Compound & Symmetry & System & Method & Remark & Result \\
\hline
La2Sc3Pt4 & P21/c & - & ML-r2SCAN & - & plasma energy 2.00 eV \\
Bi$_{3}$Se$_{4}$Br & C2/m & - & ML-r2SCAN & - & ε$_{∞}$ 11.5 \\
cubic Si(100) contacted by hexagonal V$_{2}$AlC(0001) & - & - & ML-r²SCAN+rVV10 with HSE06 band edges & this method failed a lab check & φ$_{Bn}$ 0.53 eV \\
YAlOSe2 & P21/m & - & ML-r2SCAN & - & E$_{f}$ -2.26 eV atom⁻¹ \\
Al$_{0.13}$Ge$_{0.46}$Sb$_{0.07}$Te$_{0.1}$Se$_{0.24}$ glass & - & - & ML-r²SCAN+D3 & a learned potential made the glass & estimated energy gap excluding band tails 1.36 eV \\
BaMo$_{3}$Se$_{3}$ (10$\bar{1}$0) & P6$_{3}$/m & - & ML-r²SCAN+rVV10 & - & surface energy 0.50 J m-2 \\
Cs$_{8}$LiZn$_{10}$AsS$_{16}$ & P1 & H at an interstitial site (H$_{\mathrm{i}}$) & an ML model of the study of a defect (r²SCAN+rVV10, against HSE06's band edges) & further charges may be stable & defect formation energy E$_{f}$ (E$_{F}$ at midgap, most favorable chemical potentials) 1.18 eV \\
Ag$_{6}$Ti$_{2}$O$_{7}$ (1 0 $\bar{2}$) & P2$_{1}$/c & from the bulk band edges & ML-r2SCAN & - & E$_{vac}$ − E$_{VBM}$ 5.52 eV \\
BaSrGe (0 0 1) & Pnma & - & ML-RPBE & - & ΔE_H (RPBE) -0.10 eV \\
ZrSc2Mo2Pb2O12 & P-1 & neutral O vacancy, O-rich & ML-r2SCAN & - & E$_{form}$ 4.44 eV \\
Ge$_{0.53}$Sb$_{0.09}$Te$_{0.38}$ glass & - & - & ML-r²SCAN+rVV10 & a learned potential made the glass & formation energy E$_{f}$ 0.10 eV atom⁻¹ \\
Ba$_{3}$Pt$_{2}$Bi$_{3}$ & Cmcm & - & ML-r²SCAN+rVV10 & - & compression modulus 48.8 GPa \\